Estimated by a model fitted to DFT

## wurtzite BeO, complex of a La_Be substitution and interstitial H
surrogate HSE06 results
charge-conserving binding energy for La_Be(+1) + H_i(+1) → La_Be–H_i(+2): -0.27 eV